About these data: all values are estimated by a machine-learned model of the named method and are neither calculated nor measured. Some random noise has been added.

The relaxed film-substrate work of separation obtained with surrogate r2SCAN for Ag(111) on Ta2O5(100) with O at an areal density of 7.5 nm^-2 between them (remark: not checked against measurements) is 0.5 J/m^2.
We report the surrogate r2SCAN+rVV10 separation energy per unit area (after relaxation, impurity kept on the side that minimizes the energy) for Sb(0001) in contact with SrF2(111) across an interface containing Si at an areal density of 5.4 nm^-2 (remark: this method failed a lab check: a work of adhesion's change between two substrates) as about 0.2 J/m^2.
The predicted work of separation after relaxation for the Rh(111)/Hf-terminated SrHfO3(101) interface with Zr at 0.57 monolayer coverage (remark: this method failed a lab check: a work of adhesion's change between two substrates), using surrogate r2SCAN+rVV10, is about 2.0 J/m^2.
Here the relaxed separation work (lower of the values for leaving the impurity on the film or on the substrate) for Re(0001) bonded to ZnO(10-10) with a sheet density of 1.4e15 O atoms per cm² in between (remark: not checked against measurements) is given by surrogate r2SCAN as about 0.2 J/m^2.
Question: For an interface holding 1.2e15 atoms/cm² of O between TiN(001) and ThO2(110) (remark: not checked against measurements), what is the relaxed separation energy per unit area in surrogate r2SCAN? Answer: about 0.0 J/m^2.
Q: What is the surrogate r2SCAN+rVV10 work of separation (relaxed, with the impurity staying on whichever surface gives the lower energy) for the RuAl(110)/YOF(0001) boundary decorated with S at 0.56 monolayer coverage (remark: this method failed a lab check: a work of adhesion's change between two substrates)? A: 0.2 J/m^2.
Surrogate r2SCAN relaxed separation energy per unit area for an interface holding F at an areal density of 11.1 nm^-2 between Ru(0001) and MoO2(-101) (remark: not checked against measurements): 0.4 J/m^2.
[surrogate r2SCAN+rVV10] The impurity-modified work of separation for SrO-terminated SrTiO3(001) covered first with 4.9 atoms/nm² of B and then with Mo(110) (remark: this method failed a lab check: a work of adhesion's change between two substrates) is 2.00 J/m^2.
Based on surrogate r2SCAN+rVV10, the relaxed interfacial work of separation for the TiN(001)/NaCl(001) interface after the addition of an amount of S equivalent to 0.39 ML (remark: this method failed a lab check: a work of adhesion's change between two substrates) is estimated at 0.33 J/m^2.
Method: surrogate r2SCAN; property: interfacial work of separation; structure: a film of Ag(111) on rutile-type GeO2(101) with 11.9 S atoms per square nanometre at the interface (remark: not checked against measurements); value: 0.1 J/m^2.
Within surrogate r2SCAN+rVV10, the impurity-modified work of separation for a layer of Rh(001) on a substrate of 4H-type SiC(10-10) with O at 8.6 atoms per nm² sandwiched between them (remark: this method failed its lab check) comes to 2.3 J/m^2.
The surrogate r2SCAN+rVV10 data give the relaxed interfacial work of separation for Ir(001) on Nb2C(01-11) with a sheet density of 7.3e14 S atoms per cm² where the two meet (remark: this method has passed no lab check, and failed one on pairs that react) as 1.93 J/m^2.
